ML-r²SCAN gives Sr2MgMoO6 [C2/m] a bulk modulus B of 142 GPa.